Estimates, from a fitted model

Each compound, then its ML-estimated Debye temperature [K]
ErInAg: 232
In0.7Ga0.2As0.3P0.8: 297
Co0.83Mn0.17: 449
Rb2C2Cr2O17 (P21/c): 217
Br5GeRb3: 131
PdPrP2 (P4/nmm): 324
BaIn2Se6Sn: 179
Y2.8Ho0.2P (Pm-3n): 284
MnCuBi: 193
YbGa2P2 (P2/m): 329
Ba2YFe3I1.7125Br5.1375: 156
Fe2CuSe4: 234
NdO3: 364
Fe1.7Ir0.3: 380
TmSbTe: 229
Cd2Ag2Te3 (C2/c): 145
Ni2ZnRb2 (Cmcm): 144
Tl2Pd3: 198
RuHfSi: 385
Pt2In5Ti: 229
GaZnYS2O2: 377
Mg2EuAs2: 305
Pt7Fe12: 275
Os4LaS12: 307